Estimated by a model fitted to DFT

When Ba_{Hf}-Sc_{Hf} in ferroelectric orthorhombic HfO2 is calculated with surrogate HSE06, the pair binding energy (isolated defects minus complex) for n-type limit, E_F = E_c is -0.17 eV.
When B_{Y}-Te_{O} in cubic Y2O3 [Ia-3] is calculated with surrogate HSE06, the pair binding energy (isolated defects minus complex) for (B_{Y}–Te_{O})[+2] formed from B_{Y}[0] + Te_{O}[+2] is 2.57 eV.
When Be_{Ga}-Cl_{i} in zincblende GaAs [F-43m] is calculated with ML-predicted HSE06, the pair binding energy (isolated defects minus complex) for n-type limit, E_F = E_c is 0 eV.
We ran surrogate HSE06 on K_{Si}-Sc_{Si} in low quartz (SiO2) and found that its pair binding energy (isolated defects minus complex) for n-type limit, E_F = E_c is -1.65 eV.